Machine-learning estimates, not calculations

With ML-estimated r2SCAN+rVV10, we obtain for the rhombohedral Sr3P2O8(01-12)/rhombohedral GaF3(01-12) interface an ideal work of separation of 1.2 J m⁻². Calculations on the Cu3Au(111)/Sr2TiO4(001) interface with ML-estimated r2SCAN+rVV10 (remark: this method failed a lab check: a work of adhesion's change between two substrates) yield an ideal work of separation of 0.9 J m⁻². Calculations on the B27-TiB(101)/monoclinic BiVO4(110) interface with ML-estimated r2SCAN+rVV10 (remark: this method failed a lab check: work of separation) yield an ideal work of separation of 3.7 J m⁻². Calculations on I4/mmm La2BiO2(101) on Fm-3m Co2FeAl(110) with ML-estimated r2SCAN+rVV10 yield an ideal work of separation of 1.8 J m⁻². Calculations on the α-W(110)/TaN(10-11) [P-6m2] interface with ML-estimated r2SCAN+rVV10 yield an ideal work of separation of 4.7 J m⁻². Calculations on the cubic AuZn(111)/B27-TiB(101) interface with ML-estimated r2SCAN+rVV10 yield an ideal work of separation of 3.4 J m⁻². Calculations on the tetragonal WSi2(001)/cubic TmMg(100) interface with ML-estimated r2SCAN+rVV10 yield an ideal work of separation of 3.8 J m⁻². With ML-estimated r2SCAN+rVV10, we obtain for the RuAl(110)/MoN(10−10) interface (remark: this method has passed no lab check, and failed one on pairs that react) an ideal work of separation of 3.3 J m⁻². Calculations on the hexagonal Zr(0001)/cubic RbGeI3(100) interface with ML-estimated r2SCAN+rVV10 (remark: this method failed a lab check: work of separation) yield an ideal work of separation of 1.6 J m⁻². Calculations on the fcc Rh(110)/monoclinic Bi2In4S9(100) interface with ML-estimated r2SCAN+rVV10 (remark: this method failed a lab check: work of separation) yield an ideal work of separation of 1.7 J m⁻². With ML-estimated r2SCAN+rVV10, we obtain for Pn-3m Cu2O(110) on Fddd InOF(101) an ideal work of separation of 0.9 J m⁻². Calculations on the hexagonal SrPd5(10-10)/trigonal TiTe2(0001) interface with ML-estimated r2SCAN+rVV10 yield an ideal work of separation of 1.6 J m⁻².